Source of all values: a machine-learned model estimating the named method's output, not calculations or measurements. Some random noise has been added.

The entry for the centre in BN (P63/mmc) resulting from the capture of interstitial Zn by a vacancy left by a missing B atom records the ML-HSE06 neutral-pair binding energy as 9.23 eV.
Entry for β-Si3N4 containing an extra C atom between lattice sites and Zr at an interstitial site as nearest neighbours: ML-HSE06 pair binding strength (energy by which the neutral pair lies below its separate neutral constituents) = 4.7 eV.
System: one Mg atom in place of a host Zn atom directly beside one Cr atom in an interstitial position in ZnO (P63mc); functional: ML-HSE06; neutral-pair binding energy: 0.6 eV.
With ML-HSE06, the neutral-state binding energy for a defect pair in rhombohedral LaAlO3 with vanadium on the La sublattice next to Pd substituting for Al is about 1.67 eV.
Here the binding energy (cost of moving the two defects far apart, all species neutral) for one Ni atom in an interstitial position directly beside an extra Au atom between lattice sites in bulk 2H-WS2 is given by ML-HSE06 as 0.98 eV.
The ML-HSE06 neutral-state binding energy for the Ag_N substitutional defect and substitutional C on the N site on neighbouring sites in orthorhombic Si2N2O is 1.5 eV.
This section concerns bixbyite Sc2O3 with an interstitial Ni atom sitting right next to a single P atom replacing O, whose pair stabilization energy (energy saved by combining two neutral defects into a neutral complex) in ML-HSE06 is about 3.4 eV.
